Crystal, Theory, Remark, Valence band offset ΔEv (positive if lower in the second layer) [eV]
interface of Ga0.6875Al0.3125Sb with In0.0625Al0.25Ga0.6875As0.75P0.25 on InP(001), ML-HSE06+SOC, this method failed a lab check, 0.7